Machine-learning estimates, not calculations

Within ML-HSE06, the Li–Be complex (Li_Al–Be_Al) in alpha-aluminium oxide is found to have a binding energy (positive means attraction) for Be_Al^1- + Li_Al^2- → (Be_Al–Li_Al)^3- of -0.94 eV.
Within ML-predicted HSE06, C on Si's site next to Sn on Si's site in zinc-blende SiGe in F-43m (an ordered alloy) is found to have a binding energy (positive means attraction) for C_Si^0 + Sn_Si^0 → (C_Si–Sn_Si)^0 of 0.15 eV.
Within ML-predicted HSE06, the Zn–Sc complex (Zn_Ga–Sc_In) in CuAu-I ordered As2GaIn (modeled as an ordered alloy) is found to have a binding energy (positive means attraction) for neutral defects of -0.02 eV.
Diffusion of interstitial Sb in zircon-type hafnium orthosilicate (net charge 0) was studied in ML-estimated r²SCAN, where its migration barrier equals 0.47 eV.